Rough figures, taken from calculations and perturbed at random.

The approximate r2SCAN meta-GGA value of the segregation energy from bulk In0.25Ga0.75N for the Mn-on-Ga or Mn-on-In substitutional defect at the interface of In0.25Ga0.75N on (0001) GaN (2.85×10¹⁴/cm²) (remark: a nearly equal site gives another shift) is about 0.01 eV.
As for the Si0.5Ge0.5/Ge(001) heterojunction with an interfacial Ge or Si atom replaced by S (1.55×10¹⁴/cm²) (remark: the alloy is an ordered stand-in), the segregation energy from bulk Si0.5Ge0.5 with approximate HSE06 hybrid DFT comes out at about 0.04 eV.
The segregation energy from bulk InP obtained with approximate r2SCAN meta-GGA for Cu_i at the In0.5Al0.5As/InP(001) heterointerface (1.43×10¹⁴/cm²) is about 0.0 eV.
Q: What is the approximate r2SCAN meta-GGA E(impurity at interface) − E(impurity in bulk Ge) for Br (interstitial) at the boundary between the GaAs layer and the underlying Ge(110) (1.46×10¹⁴/cm²) (remark: another sort of site lies lower)? A: about -0.3 eV.
For the segregation energy from bulk In0.5Ga0.5P of the Sc-on-Ga or Sc-on-In substitutional defect at the interface of In0.5Ga0.5P on (001) GaAs (0.78×10¹⁴/cm²), approximate r2SCAN meta-GGA yields about 0.08 eV.
The approximate r2SCAN meta-GGA functional places the E(impurity at interface) − E(impurity in bulk Si) for an interfacial In_Ge or In_Si defect in the Si0.5Ge0.5/Si(111) heterostructure (1.95×10¹⁴/cm²) (remark: the alloy is an ordered stand-in) at -0.27 eV.
Method: approximate HSE06 hybrid DFT; property: E(impurity at interface) − E(impurity in bulk Si); structure: an interfacial As_Ge or As_Si defect in the Si0.5Ge0.5/Si(001) heterostructure (1.69×10¹⁴/cm²) (remark: the alloy is an ordered stand-in); value: 0.0 eV.
The approximate r2SCAN meta-GGA functional places the E(impurity at interface) − E(impurity in bulk Si) for Na as an interstitial at the interface of Si0.5Ge0.5 on Si(001) (1.69×10¹⁴ per cm²) (remark: the alloy is an ordered stand-in) at -0.19 eV.
The E(impurity at interface) − E(impurity in bulk Si) for Br (interstitial) at the boundary between the Si0.75Ge0.25 layer and the underlying Si(001) (1.69×10¹⁴/cm²) (remark: the alloy is an ordered stand-in), according to approximate r2SCAN meta-GGA, is about -0.21 eV.
Approximate r2SCAN meta-GGA E(impurity at interface) − E(impurity in bulk Si) for F as an interstitial at the interface of Si0.5Ge0.5 on Si(001) (1.69×10¹⁴ per cm²) (remark: the alloy is an ordered stand-in): -0.07 eV.
For H as an interstitial at the interface of Ge on Si(001) (1.69×10¹⁴ per cm²), we find the approximate HSE06 hybrid DFT E(impurity at interface) − E(impurity in bulk Si) to be about 0.0 eV.
The table lists the approximate r2SCAN meta-GGA segregation energy from bulk Si0.5Ge0.5 for Cu (interstitial) at the boundary between the Si0.5Ge0.5 layer and the underlying Si(110) (0.6×10¹⁴/cm²) (remark: the alloy is an ordered stand-in) as about -0.2 eV.
For Cl in an interfacial interstitial site of the Ge-on-Si(001) heterostructure (0.84×10¹⁴/cm²) (remark: another sort of site lies lower), approximate r2SCAN meta-GGA gives the E(impurity at interface) − E(impurity in bulk Si) as 0.0 eV.
Approximate r2SCAN meta-GGA puts the E(impurity at interface) − E(impurity in bulk Ge) for Se in place of Ge at the interface of GaAs on Ge(110) (1.46×10¹⁴ per cm²) at -0.3 eV.
